Compound	Theory	Remark	Work of separation [J m⁻²]
Ba(110) on AlPO4(10−12) (berlinite structure)	ML-r2SCAN+rVV10	this method failed a lab check	1.20
CuAu(101)/RhSi(110)	ML-r2SCAN+rVV10	this method failed a lab check	2.52